Surrogate-model predictions

Formula & Space group & Case & Theory & E$_{b}$ (energy cost of separating the pair) for neutral pair from neutral constituents [eV] \\
\hline
Si2N2O & Cmc21 & S on N's site next to Sc on Si's site & ML-estimated HSE & 5.6 \\